Estimates, from a fitted model

# ML-estimated formation enthalpy [eV/atom]; ML-estimated polycrystalline bulk modulus [GPa]
Al4 Ce1 | -0.39, 78
AsPt4 | -0.12, 220
BeCu2Se4Sn | -0.49, 66
Fe0.1Mo0.9 | 0.02, 260
Ge1 Rh5 | -0.18, 240
Li0.67Mn0.04Co0.96O2 | -1.60, 120
Rh1 S3 Y1 | -1.42, 110
LiCuSe | -0.80, 57
Sb2TeSI2 | -0.25, 20
MnAs2 [P4/nmm] | -0.26, 69
AlBrO | -2.54, 37
Br1 F2 O2 V1 | -1.86, 19
I1 Nd1 O1 | -2.98, 39
Br2 Re1 | -0.38, 20
K9Sn3N7 | -0.15, 35
Co2O3 (dicobalt trioxide) | -1.27, 240
Br1 H2 Li1 O3 [#14] | -0.80, 21
HfB2I10 | -0.47, 10
Ge6 K2 O13 | -2.04, 90
Ce1 In1 | -0.58, 52
Li1 Zn4 | -0.17, 64
O3 Si8 Y10 | -1.57, 110
Sc2Sn5 | -0.50, 68
Mg4 Pd3 | -0.61, 90
Sc3 Sn2 | -0.78, 76
Na1 Se2 Sm1 | -1.91, 39
Mg3Ga6B2H30 | -0.03, 13
Si1 V4 | -0.38, 180
Ba3 Er4 S9 [#2] | -2.40, 60
Br4 Fe1 Rb1 [#14] | -1.18, 12
Ag1 Tl1 | 0.02, 52
Be3F8 | -3.08, 18